# Approximate values from a learned model for known or invented materials (not calculations)

crystal, theory, remark, work of separation [J/m²]
Na(110)–YSi(010) interface, ML-r²SCAN+rVV10, this method failed a lab check, 0.76
Pt(111)–KMgF3(110) interface, ML-r²SCAN+rVV10, this method failed a lab check, 0.55
CuPd(110) on LiGaO2(010) (β-NaFeO2 structure), ML-r²SCAN+rVV10, this method failed a lab check, 1.38
Sn(100)–NbN(110) interface, ML-r²SCAN+rVV10, this method failed a lab check, 2.03
Pd(001) on ThO2(110) (fluorite structure), ML-r²SCAN+rVV10, this method failed a lab check, 1.42
Ru(0001)–NaF(001) interface, ML-r²SCAN+rVV10, this method failed a lab check, 0.44
Os(0001)–CeO2(110) interface, ML-r²SCAN+rVV10, this method failed a lab check, 1.75
Na(110)–IrO2(100) interface, ML-r²SCAN+rVV10, this method failed a lab check, 2.58